Predictions of a model fitted to DFT (not simulated directly):

[ML-r2SCAN on a learned potential's paths] orthorhombic Ba6Ge3Mo3N10 [Pmmm], vacancy-mediated N self-diffusion, path: the easiest: activation barrier for hopping = 1.40 eV
[ML-r2SCAN on a learned potential's paths] tetragonal Mg3Ta3BiN3 [I4_1md], migration of the N interstitial, path: the easiest: activation barrier for hopping = 1.23 eV
[ML-r2SCAN+U on a learned potential's paths] Ba4Mn3O10 [Cmce], Ba migration by the vacancy mechanism, charge: 2, path: the easiest: activation barrier for hopping = 2.03 eV
[ML-r2SCAN on a learned potential's paths] SrRh2Ga [R-3m], Rh migration by the vacancy mechanism, path: the easiest: activation barrier for hopping = 1.63 eV
[ML-r2SCAN on a learned potential's paths] tetragonal Mg3Ga4In [P4/mmm], migration of the Ga interstitial, path: the easiest: activation barrier for hopping = 0.13 eV
[ML-r2SCAN+rVV10 on a learned potential's paths] MnBeGeTe3 [F-43m], Be migration by the vacancy mechanism, charge: 2, path: the easiest: activation barrier for hopping = 1.25 eV
[ML-r2SCAN+rVV10 on a learned potential's paths] tetragonal Ba6Te5W6S13 [P-4m2], migration of the Ba interstitial, ion charge: 2, path: the easiest: activation barrier for hopping = 0.83 eV
[ML-HSE06 on a learned potential's paths] monoclinic SeSb2O6 [C2/c], vacancy-mediated O self-diffusion, ion charge: -2, path: the easiest: activation barrier for hopping = 0.56 eV
[ML-HSE06 on a learned potential's paths] monoclinic Ge2As2S7 [Pc], migration of the S interstitial, path: the easiest: activation barrier for hopping = 0.72 eV
[ML-r2SCAN on a learned potential's paths] triclinic Li4Ta2O7 [P-1], vacancy-mediated O self-diffusion, ion charge: -2, path: the easiest: activation barrier for hopping = 0.87 eV
[ML-r2SCAN on a learned potential's paths] monoclinic ScAlTiO5 [P2_1/c], vacancy-mediated Sc self-diffusion, ion charge: 2, path: the easiest: activation barrier for hopping = 2.03 eV
[ML-r2SCAN on a learned potential's paths] cubic CdO (cadmium monoxide) [F-43m], migration of the Cd interstitial, ion charge: 2, path: the easiest: activation barrier for hopping = 0.32 eV
[ML-r2SCAN+rVV10 on a learned potential's paths] rhombohedral Bi2Te2S [R-3m], vacancy-mediated Bi self-diffusion, ion charge: 3, path: the easiest: activation barrier for hopping = 1.37 eV
[ML-r2SCAN on a learned potential's paths] tetragonal Ca6AuIn2 [P4_2/mnm], migration of the Ca interstitial, path: the easiest: activation barrier for hopping = 0.12 eV
[ML-r2SCAN+rVV10 on a learned potential's paths] CaSe3 [Cmcm], Ca migration by the interstitial mechanism, path: the easiest: activation barrier for hopping = 0.38 eV
[ML-HSE06 on a learned potential's paths] CuGaVO5 [Pnma], Cu migration by the interstitial mechanism, charge: 2, path: the easiest: activation barrier for hopping = 0.66 eV